compound & functional & remark & separation work [J/m2] \\
\hline
Sn(100)/PrBr3(10-10) interface & ML-r2SCAN+rVV10 & this method failed a lab check & 0.21 \\
Ag2ZnSiS4(010)/rhombohedral MoS2(0001) interface & ML-r2SCAN+rVV10 & this method failed a lab check & 0.25 \\
RuAl(111)/Al5C3N(0001) interface & ML-r2SCAN+rVV10 & this method failed a lab check & 2.69 \\
RbErS2(0001)/SrTiO3(100) interface, fit 3 & ML-r2SCAN+rVV10 & this method failed a lab check & 0.35 \\
AuSn(10-10)/YNbO4(010) interface & ML-r2SCAN+rVV10 & this method failed a lab check & 0.37 \\
TmAu(110)/MnPt(101) interface & ML-r2SCAN+rVV10 & this method failed a lab check & 3.06 \\
GaP(110)/Ta2Ni(110) interface & ML-r2SCAN+rVV10 & this method failed a lab check & 3.54 \\
R-3m Bi2Te3(0001) on R-3m CdCN2(01-12) & ML-r2SCAN+rVV10 & this method failed a lab check & 0.30 \\